Estimated by a model fitted to DFT

{"compound": "ZnO", "space_group": "P63mc", "system": "Fe migration by the interstitial mechanism, wurtzite, charge +3", "method": "ML-r2SCAN", "migration barrier [eV]": 0.86}
{"compound": "tetragonal strontium titanium trioxide", "space_group": "I4/mcm, no. 140", "system": "diffusion of interstitial fluorine, tetragonal, -1 charge state", "method": "estimated r2SCAN", "migration barrier [eV]": 1.01}
{"compound": "monoclinic hafnium zirconate", "space_group": "Pc, no. 7", "system": "diffusion of interstitial bismuth, ordered ferroelectric, +3 charge state", "method": "ML-r2SCAN", "migration barrier [eV]": 1.98}
{"compound": "orthorhombic hafnium(IV) oxide", "space_group": "Pca21, no. 29", "system": "diffusion of interstitial sulfur, polar orthorhombic, neutral", "method": "surrogate HSE06", "migration barrier [eV]": 0.91}
{"compound": "tetragonal germanium(IV) oxide", "space_group": "P42/mnm, no. 136", "system": "diffusion of interstitial boron, rutile, -1 charge state", "method": "estimated HSE06", "migration barrier [eV]": 1.51}
{"compound": "hexagonal elemental ruthenium", "space_group": "P63/mmc, no. 194", "system": "migration of the Ca_Ru–v_Ru pair, hcp", "method": "estimated r2SCAN", "migration barrier [eV]": 2.49}
{"compound": "GaSb", "space_group": "F-43m", "system": "Nb migration by the vacancy mechanism, zinc-blende, on Ga's site, paired with a vacancy of Ga, charge +1", "method": "ML-r2SCAN", "migration barrier [eV]": 1.78}
{"compound": "Mo", "space_group": "Im-3m", "system": "Bi migration by the vacancy mechanism, bcc, on Mo's site, paired with a vacancy of Mo", "method": "ML-estimated r2SCAN", "migration barrier [eV]": 1.77}
{"compound": "rhombohedral aluminum(III) oxide", "space_group": "R-3c, no. 167", "system": "diffusion of interstitial arsenic, corundum, +3 charge state", "method": "estimated r2SCAN", "migration barrier [eV]": 3.17}
{"compound": "cubic zinc telluride", "space_group": "F-43m, no. 216", "system": "migration of the S_Te–v_Te pair, zinc-blende, neutral", "method": "ML-estimated r2SCAN", "migration barrier [eV]": 1.95}
{"compound": "cubic zirconium(III) nitride", "space_group": "Fm-3m, no. 225", "system": "migration of the Al_N–v_N pair, rock-salt", "method": "ML-predicted r2SCAN", "migration barrier [eV]": 4.24}
{"compound": "cubic boron nitride", "space_group": "F-43m, no. 216", "system": "migration of the Y_B–v_B pair, zinc-blende, -3 charge state", "method": "ML-predicted r2SCAN", "migration barrier [eV]": 3.69}
{"compound": "hexagonal aluminium nitride", "space_group": "P63mc, no. 186", "system": "diffusion of interstitial sulfur, wurtzite, +2 charge state", "method": "estimated r2SCAN", "migration barrier [eV]": 1.65}
{"compound": "hexagonal carborundum", "space_group": "P63mc, no. 186", "system": "diffusion of interstitial titanium, 4H, neutral", "method": "estimated r2SCAN", "migration barrier [eV]": 2.99}
{"compound": "cubic gallium monophosphide", "space_group": "F-43m, no. 216", "system": "diffusion of interstitial silver, zinc-blende, +2 charge state", "method": "ML-r2SCAN", "migration barrier [eV]": 0.64}
{"compound": "orthorhombic yttrium(III) fluoride", "space_group": "Pnma, no. 62", "system": "diffusion of interstitial niobium, orthorhombic, +3 charge state", "method": "estimated HSE06", "migration barrier [eV]": 1.91}
{"compound": "MgO", "space_group": "Fm-3m", "system": "Mn migration by the interstitial mechanism, rock-salt, charge 0", "method": "surrogate r2SCAN", "migration barrier [eV]": 0.27}
{"compound": "cubic zinc monoselenide", "space_group": "F-43m, no. 216", "system": "diffusion of interstitial carbon, zinc-blende, -2 charge state", "method": "surrogate r2SCAN", "migration barrier [eV]": 1.05}
{"compound": "Y3Al5O12", "space_group": "Ia-3d", "system": "Be migration by the interstitial mechanism, garnet, charge +2", "method": "ML-estimated r2SCAN", "migration barrier [eV]": 0.9}
{"compound": "monoclinic indium gallium zinc oxide", "space_group": "P2/m, no. 10", "system": "diffusion of interstitial argon, ordered crystalline, neutral", "method": "estimated r2SCAN", "migration barrier [eV]": 1.03}
{"compound": "WSe2", "space_group": "P63/mmc", "system": "Br migration by the interstitial mechanism, bulk 2H, charge +1", "method": "surrogate r2SCAN", "migration barrier [eV]": 0.98}
{"compound": "hexagonal tungsten(IV) sulfide", "space_group": "P63/mmc, no. 194", "system": "diffusion of interstitial gallium, bulk 2H, +3 charge state", "method": "ML-predicted r2SCAN", "migration barrier [eV]": 1.15}
{"compound": "orthorhombic nickel monosilicide", "space_group": "Pnma, no. 62", "system": "migration of the Fe_Si–v_Si pair, orthorhombic", "method": "surrogate r2SCAN", "migration barrier [eV]": 1.76}
{"compound": "cubic iridium", "space_group": "Fm-3m, no. 225", "system": "diffusion of interstitial fluorine, fcc", "method": "estimated r2SCAN", "migration barrier [eV]": 1.48}
{"compound": "cubic columbium", "space_group": "Im-3m, no. 229", "system": "migration of the Al_Nb–v_Nb pair, bcc", "method": "ML-predicted r2SCAN", "migration barrier [eV]": 0.99}
{"compound": "cubic elemental silicon", "space_group": "Fd-3m, no. 227", "system": "diffusion of interstitial chromium, diamond-cubic, +2 charge state", "method": "ML-predicted HSE06", "migration barrier [eV]": 0.91}
{"compound": "monoclinic zirconium(IV) oxide", "space_group": "P21/c, no. 14", "system": "diffusion of interstitial molybdenum, monoclinic, neutral", "method": "ML-predicted r2SCAN", "migration barrier [eV]": 2.6}
{"compound": "cubic metallic silver", "space_group": "Fm-3m, no. 225", "system": "migration of the As_Ag–v_Ag pair, fcc", "method": "surrogate r2SCAN", "migration barrier [eV]": 0.53}
{"compound": "cubic nickel disilicide", "space_group": "Fm-3m, no. 225", "system": "migration of the C_Ni–v_Ni pair, fluorite-type", "method": "ML-predicted r2SCAN", "migration barrier [eV]": 2.69}
{"compound": "cubic titanium(III) nitride", "space_group": "Fm-3m, no. 225", "system": "migration of the La_Ti–v_Ti pair, rock-salt", "method": "ML-estimated r2SCAN", "migration barrier [eV]": 4.12}
{"compound": "cubic titanium(IV) carbide", "space_group": "Fm-3m, no. 225", "system": "diffusion of interstitial fluorine, rock-salt", "method": "ML-predicted r2SCAN", "migration barrier [eV]": 2.72}
{"compound": "hexagonal beryllium monoxide", "space_group": "P63mc, no. 186", "system": "diffusion of interstitial tungsten, wurtzite, +2 charge state", "method": "ML-predicted r2SCAN", "migration barrier [eV]": 2.1}